Approximate values: calculated results with some random noise added.

The approximate HSE06 with spin–orbit coupling number for the CBO (Si − Si₀.₃₁₂₅Ge₀.₆₈₇₅) of the junction between SiGe (Ge fraction 0.6875) and Si, pseudomorphic on Si₀.₇₅Ge₀.₂₅(001) is -0.52 eV.
Q: What is the approximate HSE06 with spin–orbit coupling CBO (AlAs₀.₁₈₇₅P₀.₈₁₂₅ − In₀.₀₆₂₅Al₀.₉₃₇₅P) for In0.0625Al0.9375P/AlAs0.1875P0.8125 on GaP(001)? A: about -0.3 eV.
[approximate HSE06 with spin–orbit coupling] The CBO (Si₀.₇₁₈₇₅Ge₀.₂₈₁₂₅ − Si₀.₉₆₈₇₅Ge₀.₀₃₁₂₅) for Si0.96875Ge0.03125/Si0.71875Ge0.28125 on Si(001) is about 0.23 eV.
The approximate HSE06 with spin–orbit coupling value of the CBO (Al₀.₈₁₂₅Ga₀.₁₈₇₅As₀.₂₅Sb₀.₇₅ − Hg₀.₃₁₂₅Zn₀.₂₅Mg₀.₄₃₇₅Se) for the junction between Hg₀.₃₁₂₅Zn₀.₂₅Mg₀.₄₃₇₅Se and Al₀.₈₁₂₅Ga₀.₁₈₇₅As₀.₂₅Sb₀.₇₅, pseudomorphic on InP(110) (remark: this method failed a lab check: barrier for electrons) is 1.0 eV.
Note that the approximate dielectric-dependent hybrid with spin–orbit coupling CBO (β-Al₁.₂₅In₀.₂₅Ga₀.₅O₃ − β-Al₀.₇₅Ga₁.₂₅O₃) for the junction between β-(Al₀.₃₇₅Ga₀.₆₂₅)₂O₃ and β-Al₁.₂₅In₀.₂₅Ga₀.₅O₃, pseudomorphic on β-Ga₂O₃(−201) is about 0.04 eV.
The approximate HSE06 with spin–orbit coupling result for the CBO (Si₀.₅₉₃₇₅Ge₀.₄₀₆₂₅ − Si₀.₀₃₁₂₅Ge₀.₉₆₈₇₅) of Si0.03125Ge0.96875/Si0.59375Ge0.40625 on Ge(110) is about 0.08 eV.
Density functional theory with approximate dielectric-dependent hybrid with spin–orbit coupling puts the CBO (La₀.₅Bi₀.₅Sc₀.₅Lu₀.₅O₃ − SrZr₀.₂₅Hf₀.₇₅O₃) for the junction between SrZr₀.₂₅Hf₀.₇₅O₃ and La₀.₅Bi₀.₅Sc₀.₅Lu₀.₅O₃, pseudomorphic on PrScO₃(001) (remark: this method failed a lab check: barrier for electrons) at about -1.10 eV.
The CBO (In₀.₀₆₂₅Al₀.₉₃₇₅As₀.₇₅Sb₀.₂₅ − GaSb) for the junction between GaSb and In₀.₀₆₂₅Al₀.₉₃₇₅As₀.₇₅Sb₀.₂₅, pseudomorphic on InAs₀.₆₂₅P₀.₃₇₅(001), according to approximate HSE06 with spin–orbit coupling, is -0.2 eV.
The approximate HSE06 with spin–orbit coupling prediction for the CBO (In₀.₃₁₂₅Ga₀.₆₈₇₅As − In₀.₁₂₅Al₀.₈₇₅As₀.₈₇₅Sb₀.₁₂₅) of In0.125Al0.875As0.875Sb0.125/In0.3125Ga0.6875As on In0.3125Ga0.6875As(001) is about -0.7 eV.
The approximate dielectric-dependent hybrid with spin–orbit coupling data give the CBO (β-AlGaO₃ − β-Al₀.₂₅Ga₁.₇₅O₃) for the junction between β-(Al₀.₁₂₅Ga₀.₈₇₅)₂O₃ and β-AlGaO₃, pseudomorphic on β-Ga₂O₃(001) as 0.7 eV.
Checked the approximate HSE06 with spin–orbit coupling CBO (Al₀.₁₂₅Ga₀.₈₇₅N − GaN) for the junction between GaN and AlGaN (Al fraction 0.125), pseudomorphic on GaN(0001) and got about 0.22 eV.
Q: What is the approximate HSE06 with spin–orbit coupling CBO (MgSe − CdS₀.₆₂₅Se₀.₃₇₅) for CdS0.625Se0.375/MgSe on ZnTe(001)? A: about 1.1 eV.
The CBO (Al₀.₃₁₂₅Ga₀.₆₈₇₅As − In₀.₃₇₅Al₀.₀₆₂₅Ga₀.₅₆₂₅As₀.₂₅P₀.₇₅) obtained with approximate HSE06 with spin–orbit coupling for the junction between In₀.₃₇₅Al₀.₀₆₂₅Ga₀.₅₆₂₅As₀.₂₅P₀.₇₅ and AlGaAs (Al fraction 0.3125), pseudomorphic on GaAs(001) is 0.31 eV.
We report the approximate HSE06 with spin–orbit coupling CBO (In₀.₅Ga₀.₅As₀.₆₈₇₅Sb₀.₃₁₂₅ − In₀.₉₃₇₅Al₀.₀₆₂₅As) for the junction between InAlAs (In fraction 0.9375) and In₀.₅Ga₀.₅As₀.₆₈₇₅Sb₀.₃₁₂₅, pseudomorphic on GaSb(001) as 0.1 eV.
[approximate HSE06 with spin–orbit coupling] The CBO (Al₀.₇₅Ga₀.₂₅As₀.₉₃₇₅P₀.₀₆₂₅ − Al₀.₃₇₅Ga₀.₆₂₅As) for the junction between AlGaAs (Al fraction 0.375) and Al₀.₇₅Ga₀.₂₅As₀.₉₃₇₅P₀.₀₆₂₅, pseudomorphic on GaAs(001) is about -0.16 eV.
For Zn0.6875Cd0.3125Se/ZnS0.0625Se0.4375Te0.5 on MgS0.4375Se0.5625(001), approximate HSE06 with spin–orbit coupling gives the CBO (ZnS₀.₀₆₂₅Se₀.₄₃₇₅Te₀.₅ − Zn₀.₆₈₇₅Cd₀.₃₁₂₅Se) as 0.7 eV.
The approximate HSE06 with spin–orbit coupling prediction for the CBO (Si₀.₉₃₇₅Ge₀.₀₆₂₅ − Si₀.₁₅₆₂₅Ge₀.₈₄₃₇₅) of the junction between SiGe (Ge fraction 0.84375) and SiGe (Ge fraction 0.0625), pseudomorphic on Si₀.₉₀₆₂₅Sn₀.₀₉₃₇₅(001) is about -0.42 eV.
